Surrogate-model predictions

surrogate r²SCAN+rVV10 predicts that the body-centered tetragonal In(101)/orthorhombic Ir2Si(100) interface has an ideal work of separation (W_sep) of 3.26 J m-2.

surrogate r²SCAN+rVV10 predicts that the interface between Pt(001) and Si-terminated A15-type V3Si(111) (remark: this method has passed no lab check, and failed one on pairs that react) has a separation work of 5.34 J m-2.

surrogate r²SCAN+rVV10 gives the cubic InP(111)B/cubic Li2Te(111) interface an ideal work of separation (W_sep) of 0.67 J m-2.

surrogate r²SCAN+rVV10 predicts that Fm-3m YP(100) on I41/a SrMoO4(001) (remark: this method failed a lab check: work of separation) has an ideal work of separation (W_sep) of 1.08 J m-2.

surrogate r²SCAN+rVV10 predicts that P-62m Pt2Ge(10-10) on I4/mmm In(101) has an ideal work of separation (W_sep) of 2.31 J m-2.

surrogate r²SCAN+rVV10 gives the orthorhombic TaNi3(010)/tetragonal NbPd3(112) interface an ideal work of separation (W_sep) of 4.2 J m-2.

surrogate r²SCAN+rVV10 gives Cmcm NbB(001) on P63/mmc Mg(10-11) an ideal work of separation (W_sep) of 2.46 J m-2.

surrogate r²SCAN+rVV10 gives the face-centered cubic Ni(111)/rhombohedral InSe(0001) interface (remark: this method failed a lab check: work of separation) an ideal work of separation (W_sep) of 1.08 J m-2.